Values estimated by a neural network for materials that may not exist (not first-principles results):

Calculations on InZn on amorphous HfO2 with ML-r²SCAN (remark: a learned potential made the glass; this method failed a lab check) yield an effective gate work function φm,eff of 3.88 eV.

Calculations on In3Ti/a-ZrO2, interfacial oxygen 4.5 nm⁻² with ML-r²SCAN (remark: a learned potential made the glass; this method failed a lab check) yield an effective gate work function φm,eff of 4.07 eV.

Calculations on crystalline PtW on amorphous Al2O3 with 2 O/nm² between them with ML-r²SCAN (remark: a learned potential made the glass; this method failed a lab check) yield an effective gate work function φm,eff of 4.87 eV.

With ML-r²SCAN, we obtain for CaZr/a-HfSiO4, interfacial oxygen 4.5 nm⁻² (remark: a learned potential made the glass; this method failed a lab check) an effective gate work function φm,eff of 3.72 eV.

With ML-r²SCAN, we obtain for CuOs/a-ZrO2, interfacial oxygen 4.5 nm⁻² (remark: a learned potential made the glass; this method failed a lab check) an effective gate work function φm,eff of 4.84 eV.

With ML-r²SCAN, we obtain for crystalline W3BeN4 on amorphous Al2O3 with 2 O/nm² between them (remark: a learned potential made the glass; this method failed a lab check) an effective gate work function φm,eff of 5.11 eV.

With ML-r²SCAN, we obtain for Co3La/a-ZrO2 (remark: a learned potential made the glass; this method failed a lab check) an effective gate work function φm,eff of 3.59 eV.

Calculations on Y3Al on amorphous Al2O3 with 7 O/nm² between them with ML-r²SCAN (remark: a learned potential made the glass; this method failed a lab check) yield an effective gate work function φm,eff of 3.16 eV.

With ML-r²SCAN, we obtain for MgPd on amorphous SiO2 (remark: a learned potential made the glass; this method failed a lab check) an effective gate work function φm,eff of 3.50 eV.

Calculations on NiRu/a-ZrO2, interfacial oxygen 4.5 nm⁻² with ML-r²SCAN (remark: a learned potential made the glass; this method failed a lab check) yield an effective gate work function φm,eff of 4.94 eV.

Calculations on Pt/a-SiO2 with ML-r²SCAN (remark: a learned potential made the glass; this method failed a lab check) yield an effective gate work function φm,eff of 5.15 eV.

Calculations on Y/a-ZrO2 with ML-r²SCAN (remark: a learned potential made the glass; this method failed a lab check) yield an effective gate work function φm,eff of 3.58 eV.

Calculations on ZrBi on amorphous HfO2 with ML-r²SCAN (remark: a learned potential made the glass; this method failed a lab check) yield an effective gate work function φm,eff of 3.62 eV.

Calculations on Pt3Tl on amorphous Al2O3 with 2 O/nm² between them with ML-r²SCAN (remark: a learned potential made the glass; this method failed a lab check) yield an effective gate work function φm,eff of 5.34 eV.

Calculations on Re3Mn/a-SiO2 with ML-r²SCAN (remark: a learned potential made the glass; this method failed a lab check) yield an effective gate work function φm,eff of 4.25 eV.

With ML-r²SCAN, we obtain for Zn3La/a-ZrO2 (remark: a learned potential made the glass; this method failed a lab check) an effective gate work function φm,eff of 3.59 eV.

Calculations on MoAl/a-ZrO2 with ML-r²SCAN (remark: a learned potential made the glass; this method failed a lab check) yield an effective gate work function φm,eff of 3.77 eV.

Calculations on V3Pt on amorphous ZrO2 with 7 O/nm² between them with ML-r²SCAN (remark: a learned potential made the glass; this method failed a lab check) yield an effective gate work function φm,eff of 4.32 eV.

Calculations on TaZr on amorphous HfO2 with ML-r²SCAN (remark: a learned potential made the glass; this method failed a lab check) yield an effective gate work function φm,eff of 3.55 eV.

Calculations on crystalline HfMoC2/a-HfO2 with ML-r²SCAN (remark: a learned potential made the glass; this method failed a lab check) yield an effective gate work function φm,eff of 4.15 eV.

Calculations on NbNi/a-HfSiO4 with ML-r²SCAN (remark: a learned potential made the glass; this method failed a lab check) yield an effective gate work function φm,eff of 4.20 eV.

With ML-r²SCAN, we obtain for AuLa/a-HfO2, interfacial oxygen 4.5 nm⁻² (remark: a learned potential made the glass; this method failed a lab check) an effective gate work function φm,eff of 3.56 eV.

Calculations on crystalline WAlC2/a-Al2O3, interfacial oxygen 7 nm⁻² with ML-r²SCAN (remark: a learned potential made the glass; this method failed a lab check) yield an effective gate work function φm,eff of 4.50 eV.

With ML-r²SCAN, we obtain for Ni3Nb/a-ZrO2, interfacial oxygen 2 nm⁻² (remark: a learned potential made the glass; this method failed a lab check) an effective gate work function φm,eff of 4.25 eV.